Hf5Zr6N15 (C2/m), (131) surface; ML-r2SCAN meta-GGA; surface formation energy 1.3 J/m²
MgW2C3 (10-10) (P63/mmc, #194); ML-r2SCAN meta-GGA; surface formation energy 2.3 J/m²